Crystal & Space group & System & Functional & Remark & Transition level above valence band (+1/0) [eV] \\
\hline
AsCdPSr2 & Cmc21 & oxygen dopant on a phosphorus site & ML-r2SCAN+rVV10 with HSE06 band edges & further charges may be stable & 0.95 \\
As2BK3 & C2/c & oxygen dopant on an arsenic site & ML-HSE06 & further charges may be stable & 1.85 \\
GaSb3Sr3 & Cmce & silicon dopant on a gallium site & ML-HSE06 & further charges may be stable & 0.67 \\
AtI & I41/amd & iodine-site vacancy & ML-DD-RSH-CAM & further charges may be stable & 0.94 \\
AlNOF4 & Pmmn & C on N's site & ML-HSE06 & further charges may be stable & 1.19 \\
Ba2PbF8 & Cm & O on F's site & ML-HSE06 & further charges may be stable & 2.02 \\
GaMg2N4P & Pc & phosphorus-on-nitrogen antisite & ML-r2SCAN with HSE06 band edges & further charges may be stable & 0.98 \\
Cr2MgO4 & P42/mbc & chromium interstitial & ML-DD-RSH-CAM & further charges may be stable & 4.29 \\
ordered Cd0.8Zn0.2Se & I-4 & palladium dopant on a zinc site & ML-HSE06 & further charges may be stable & 0.22 \\
ordered Ga0.5Al0.5As & R3m & silicon dopant on an aluminum site & ML-HSE06 & further charges may be stable & 1.74 \\
CF2Sc2 & P-3m1 & antimony dopant on a carbon site & ML-r2SCAN+rVV10 with HSE06 band edges & further charges may be stable & 1.77 \\
Ba3F18GeSi2 & P-1 & fluorine interstitial & ML-HSE06 & further charges may be stable & 1.12 \\
ordered Mg0.2Cd0.8S & I-4 & silicon dopant on a magnesium site & ML-HSE06 & further charges may be stable & 2.27 \\
Bi6O22Se3Sr2 & C2/c & chlorine dopant on an oxygen site & ML-r2SCAN with HSE06 band edges & further charges may be stable & 1.80 \\
C6H7NO2S & Pc & hydrogen-site vacancy & ML-DD-RSH-CAM & further charges may be stable & 0.97 \\
Se2Te & R-3m & bromine dopant on a selenium site & ML-HSE06 & further charges may be stable & 0.43 \\